# Properties predicted by machine learning for materials that may not exist (not first-principles results)

compound	symmetry	system	functional	work function [eV]
SrMgGe2	Pnma	(001) surface	ML-r²SCAN	3.5
LaP2	I41/amd	(107) surface	ML-r²SCAN	3.6